# Output of a DFT surrogate for real and hypothetical materials (not first-principles results)

At the ML-r²SCAN level, amorphous As90Y10 oxynitride with 10% N (remark: a learned potential made the glass) shows a predicted E_g including tail states of 2.89 eV.
According to ML-HSE, Ba9As4S15 (space group R3m) has an electronic part of the relative permittivity (ε_el) of 4.83.
At the ML-r²SCAN level, the InGaAs2(110)–ZrNi2Ga interface shows a γ_int of 0.39 J/m2.
According to ML-r²SCAN, Ba2Ag3Al (space group Fmmm) has an intraband plasma frequency of 3.23 eV.
According to ML-r²SCAN+rVV10, K12Y3Np9WO39 (space group Fdd2) has a shear modulus μ of 52 GPa.
According to ML-r²SCAN, CaAgAs2 (space group R-3m) has an intraband plasma frequency of 4.21 eV.
According to ML-r²SCAN+rVV10, CoB(110) [Pnma]/TaO2(100) [P4_2/mnm] (remark: this method failed a lab check) has a work of interfacial separation of 2.17 J/m2.
At the ML-r²SCAN level, La4PNS2(110) (space group P2/m) shows a specific surface energy of 0.83 J/m2.
At the ML-r²SCAN level, silicon dissolved at low concentration in bcc Ta shows a ΔH_sol (elemental solute reference) of -0.68 eV.
According to ML-HSE, AlBi2O4Cl (space group P4/mmm) has an electronic part of the relative permittivity (ε_el) of 4.83.
According to ML-r²SCAN+U, MnTeO3 (space group Pnma) has a B_0 of 90 GPa.
According to an ML model of a dielectric-dependent hybrid with spin–orbit coupling, the BaHf0.75Ti0.25O3–SrSnO3 heterointerface on a (001) Ca0.5Pb0.5HfO3 substrate (remark: this method failed a lab check) has a conduction-band offset (SrSnO3 minus BaHf0.75Ti0.25O3) of -0.63 eV.
According to ML-r²SCAN, ScRh on GaN(0001) has a γ_int of 1.24 J/m2.
According to ML-r²SCAN, huntite-type TmAl3(BO3)4 (remark: without LO-TO splitting) has a highest-frequency Γ mode without LO–TO splitting of 1354 cm-1.
According to ML-HSE06 with spin–orbit coupling, Al0.125Ga0.875As/Al0.1875Ga0.8125As0.5625Sb0.4375 on InP(001) (remark: this method failed a lab check) has a valence-band offset (Al0.125Ga0.875As minus Al0.1875Ga0.8125As0.5625Sb0.4375) of -0.17 eV.
At the ML-r²SCAN+rVV10 level, Cs3TlW2S8(010) (space group Pc) (from the bulk band edges) shows an E_vac − E_VBM of 5.43 eV.
According to ML-r²SCAN, Cs3Al6In4Sb5As6 (space group Cc) has an ε(0) of 14.3.
According to ML-r²SCAN and r²SCAN+rVV10, CsCuSc2S4 (space group P2/m) has an ε(0) of 15.8.
According to ML-r²SCAN, a dilute Cu solute in Hf (space group P63/mmc) has a ΔH_sol (elemental solute reference) of 0.66 eV.
At the ML-r²SCAN+U and HSE06 level, NiTi11O24 (space group C222) shows an ε(0) of 42.8.
At the ML-r²SCAN+rVV10 level, PbMg(BO3)2 (space group R-3) shows an E_f of -2.30 eV/atom.
At the ML-HSE06 with spin-orbit coupling where it matters, averaged at 300 K, over all directions level, Ca2Sb2Te3P4 (space group P2_1) shows a HSE06 mean hole effective mass m_h* of 0.59 mₑ.
At the ML-r²SCAN+rVV10 level, R-3m NaHoS2(10-11) on Pnnm TiN2(010) (remark: this method failed a lab check) shows a work of interfacial separation of 0.76 J/m2.
According to an ML model of the study of adsorption in HSE06+D4 (starting from r²SCAN's structures), TaB2(11-21) (space group P6/mmm) has a H adsorption energy (HSE06+D4) of -0.47 eV.